Crystal  Space group  Functional  Result
Ru(10-11)–monolayer HfS2 interface  -  ML-r2SCAN+rVV10  energy per unit area to separate the interface into unrelaxed slabs 1.88 J m-2
Al1 Pt2 Ru4 Sn1  P-3m1, no. 164  ML-r2SCAN  estimated bandgap 0.00 eV